Q: What does ML-r2SCAN meta-GGA give for Fe₃GePbF₆ (Cmcm)?
A: The energy separation between the two lowest conduction bands is 0.35 eV.

Q: What does ML-r²SCAN and HSE06 give for SrNpO₄ (C2/m)?
A: The integrated intensity of the strongest infrared absorption band is 2088 km/mol.

Q: What does ML-r2SCAN meta-GGA give for FeSi₂Ni₂O₈ (Cc)?
A: The E_coh per atom is 5.54 eV atom⁻¹.

Task: estimate the ML-r²SCAN+rVV10 shifted to the HSE06 gap result for C₁₄H₂₈CoW₂O₁₆F₄ (P-1).
Answer: double refraction for 589 nm light 0.179